Estimates for ideal, clean interfaces

P-421c Pd4Se(100) on I-4 ZnGa2Se4(100); ML-r2SCAN+rVV10 (remark: this method failed a lab check: work of separation); interfacial work of separation 1.54 J/m2
Y$_{2}$BiO$_{2}$(101) covered by WC(10$\bar{1}$1); ML-r2SCAN+rVV10; interfacial work of separation 2.31 J/m2
TiGa$_{3}$(001) covered by Pd$_{7}$Se$_{4}$(100); ML-r2SCAN+rVV10; interfacial work of separation 2.88 J/m2
BeS(110) covered by MoC(10$\bar{1}$1); ML-r2SCAN+rVV10 (remark: this method failed a lab check: work of separation); interfacial work of separation 1.31 J/m2